Surrogate-model predictions

surrogate HSE06 run on InGaZnO4 in P2/m, As on Ga's site next to Sn on Ga's site, an ordered alloy finished: association energy ((As(Ga)-Sn(Ga)) (q = +1) from As(Ga) (q = 0) + Sn(Ga) (q = +1), energy cost of separating the pair) = 0.09 eV
ML-HSE06 run on 3C-SiC in F-43m, B on C's site next to N on Si's site finished: association energy ((B(C)-N(Si)) (q = +1) from B(C) (q = 0) + N(Si) (q = +1), energy cost of separating the pair) = 1.61 eV
surrogate HSE06 run on monoclinic gallium(III) oxide, Mo–Li defect pair (Mo(Ga)–Li(i)) finished: association energy ((Mo(Ga)-Li(i)) (q = +4) from Mo(Ga) (q = +3) + Li(i) (q = +1), energy cost of separating the pair) = -1.01 eV
estimated HSE06 run on low quartz (silicon dioxide), Ge–N defect pair (Ge(Si)–N(i)) finished: association energy ((Ge(Si)-N(i)) (q = 0) from Ge(Si) (q = 0) + N(i) (q = 0), energy cost of separating the pair) = 0.12 eV
ML-HSE06 run on β-silicon nitride, Te–Zr defect pair (Te(N)–Zr(Si)) finished: association energy ((Te(N)-Zr(Si)) (q = 0) from Te(N) (q = +1) + Zr(Si) (q = -1), energy cost of separating the pair) = 1.41 eV
ML-estimated HSE06 run on cubic scandia in Ia-3, Y–Li defect pair (Y(Sc)–Li(i)) finished: association energy (Fermi level at the conduction band minimum, energy cost of separating the pair) = 0.52 eV
ML-predicted HSE06 run on cubic boron arsenide in No. 216, interstitial Na next to Zn substituting for B finished: association energy ((Zn(B)-Na(i)) (q = 0) from Zn(B) (q = -1) + Na(i) (q = +1), energy cost of separating the pair) = 0.76 eV
ML-HSE06 run on rhombohedral LAO, Se–Be defect pair (Se(O)–Be(i)) finished: association energy ((Se(O)-Be(i)) (q = +6) from Se(O) (q = +4) + Be(i) (q = +2), energy cost of separating the pair) = -0.92 eV
ML-predicted HSE06 run on alpha-aluminum oxide, Sn–Ti defect pair (Sn(Al)–Ti(Al)) finished: association energy ((Sn(Al)-Ti(Al)) (q = +2) from Sn(Al) (q = +1) + Ti(Al) (q = +1), energy cost of separating the pair) = -0.4 eV
estimated HSE06 run on c-silicon, Ge–vacancy pair (Ge(Si)–V(Si)) finished: association energy ((Ge(Si)-V(Si)) (q = 0) from Ge(Si) (q = 0) + V(Si) (q = 0), energy cost of separating the pair) = 0.43 eV
surrogate HSE06 run on rutile stannic oxide, Ca–F defect pair (Ca(Sn)–F(i)) finished: association energy ((Ca(Sn)-F(i)) (q = -3) from Ca(Sn) (q = -2) + F(i) (q = -1), energy cost of separating the pair) = -0.31 eV
ML-HSE06 run on monoclinic hafnia in P2_1/c, I–Y defect pair (I(O)–Y(Hf)) finished: association energy (neutral defects, energy cost of separating the pair) = 5.31 eV
estimated HSE06 run on hexagonal lanthana, Cl–Hf defect pair (Cl(O)–Hf(La)) finished: association energy (Fermi level in the middle of the gap, energy cost of separating the pair) = 0.43 eV
estimated HSE06 run on diamond (carbon), B–Fe defect pair (B(C)–Fe(i)) finished: association energy ((B(C)-Fe(i)) (q = -1) from B(C) (q = -1) + Fe(i) (q = 0), energy cost of separating the pair) = 0.36 eV
estimated HSE06 run on zincite (zinc(II) oxide), Hf–La defect pair (Hf(Zn)–La(Zn)) finished: association energy (Fermi level at the valence band maximum, energy cost of separating the pair) = -0.77 eV
ML-HSE06 run on diamond-cubic germanium in Fd-3m, N–Te defect pair (N(Ge)–Te(Ge)) finished: association energy (neutral defects, energy cost of separating the pair) = 2.14 eV